ML estimates (not simulated directly):

ML-r2SCAN meta-GGA run on AlGaN₂(000-1)–Ti₃Rh₅ interface finished: interfacial energy per unit area (γ_int) = 1.69 J/m2
ML-r²SCAN and HSE06 run on hexagonal F6 Ge1 K1 Tl1 (P-62c) finished: high-frequency relative permittivity = 2.27
ML-r2SCAN meta-GGA run on tetragonal Ba1 Cu1 Ir1 Sr1 (P-42m), V_Ba× center, Ba-rich limit finished: E_form = 2.18 eV
ML-r²SCAN+U run on Zn2CoO4 (P4122) (remark: without LO-TO splitting) finished: maximum zone-center phonon frequency (no LO-TO splitting) = 678 cm-1
ML-r2SCAN meta-GGA run on Li2ZnGeS4 (I-4) (remark: without LO-TO splitting) finished: maximum zone-center phonon frequency (no LO-TO splitting) = 405 cm-1
ML-r²SCAN and r²SCAN+rVV10 run on cubic Mg1 Ni3 O4 (P-43m) finished: high-frequency relative permittivity = 5.15
ML-r²SCAN+rVV10 run on WSSe monolayer (Se side down) supported on Rh(111) finished: work per unit area to rigidly separate the interface = 1.23 J/m2
ML-HSE06+SOC run on junction between AlₓGa₁₋ₓAs (x = 0.25) and Al₀.₈₇₅Ga₀.₁₂₅As₀.₅₆₂₅P₀.₄₃₇₅, strained to GaAs (001) (remark: this method failed a lab check) finished: CBO (second layer − the first layer) = -0.23 eV